tetragonal MnNbAs (101) surface (P4/nmm) | ML-r²SCAN | DFT-r2SCAN adsorption energy of atomic hydrogen -0.96 eV
EuNi2GeSn (I4mm), (001) surface | ML-RPBE | N adsorption energy (RPBE) 0.00 eV
hexagonal NbP (0001) surface (P6̄m2) | an ML model of the study of adsorption in HSE06 (starting from r2SCAN's structures) | adsorption energy E_ads of H at the HSE06 level -1.17 eV
tetragonal Cu₄V₃ (001) surface (I4/mmm) | ML-RPBE | O adsorption energy (RPBE) 0.64 eV
tetragonal SnPb₂O₆ (110) surface (P4₂/mnm) | ML-RPBE | H adsorption energy (RPBE) -1.98 eV
orthorhombic YLi₂SbS₄ (103) surface (Imma) | an ML model of the study of adsorption in HSE06+D4 (starting from r2SCAN's structures) | HSE06+D4 adsorption energy of hydrogen 0.75 eV
Fe4Al3Ga (P4/mmm), (112) surface | an ML model of the study of adsorption in HSE06+D4 (starting from r2SCAN's structures) | HSE06+D4 adsorption energy of oxygen -0.85 eV
orthorhombic Ac₂SrO₄ (110) surface (Cmcm) | ML-RPBE | C adsorption energy (RPBE) 4.57 eV
orthorhombic AlMgB₆ (110) surface (Cmce) | ML-RPBE | O adsorption energy (RPBE) -1.87 eV
tetragonal W₆Ru₃Li (111) surface (P4mm) | ML-RPBE | CO adsorption energy (RPBE) -2.07 eV
cubic Be₇CdSe₈ (100) surface (F4̄3m) | ML-RPBE | H adsorption energy (RPBE) 1.45 eV
Ti2CdN (R-3m), (0001) surface | ML-RPBE | Cl adsorption energy (RPBE) -1.19 eV
Rh2Zn (C2/c), (11-1) surface | ML-BEEF-vdW, on RPBE's structures | BEEF-vdW hydrogen adsorption energy E_ads -0.39 eV
orthorhombic Bi₂Mg₇ (001) surface (Cmmm) | an ML model of the study of adsorption in HSE06+D4 (starting from r2SCAN's structures) | HSE06+D4 adsorption energy of oxygen -1.90 eV
rhombohedral Ca₁₂P₆N (0001) surface (R3̄) | ML-RPBE | O adsorption energy (RPBE) -2.02 eV
hexagonal Rh₃Co (0001) surface (P6̄m2) | ML-RPBE | H adsorption energy (RPBE) -0.43 eV
orthorhombic Au₃Cu₄PbO₁₂ (100) surface (Cmmm) | an ML model of the study of adsorption in HSE06 (starting from r2SCAN's structures) | ΔE_ads(H₂O) at the HSE06 level -0.77 eV
monoclinic PbNi₂CoLi₄Ge₄ (102̄) surface (P2₁/m) | ML-RPBE | N adsorption energy (RPBE) 0.34 eV
tetragonal IrNiBaP₂ (107) surface (I4̄m2) | ML-r²SCAN | r2SCAN-calculated adsorption energy E_ads for CO -1.48 eV
monoclinic Y₄N₂S₃ (010) surface (C2) | an ML model of the study of adsorption in HSE06 (starting from r2SCAN's structures) | adsorption energy E_ads of S at the HSE06 level -1.24 eV
hexagonal Be₆Co₂B (0001) surface (P6̄2m) | ML-RPBE | H adsorption energy (RPBE) -0.56 eV
LiSbO3 (R3c), (01-12) surface | an ML model of the study of adsorption in HSE06+D4 (starting from r2SCAN's structures) | HSE06-D4 adsorption energy of OH 1.03 eV
tetragonal Ir₅TiMg₂B₂ (100) surface (P4/mbm) | ML-RPBE | N adsorption energy (RPBE) -0.48 eV
Hf3Ru4In (Im-3m), (110) surface | an ML model of the study of adsorption in HSE06 (starting from r2SCAN+rVV10's structures) | adsorption energy E_ads of O at the HSE06 level -1.58 eV